A fitted model's guesses (not simulated directly).

actinium niobium oxide AcNbO4 in Pnna, Ac_Nb–Nb_Ac double antisite, charge: 0
functional: ML-DFT-r2SCAN
total energy change on exchanging the positions of two nearby atoms: 3.54 eV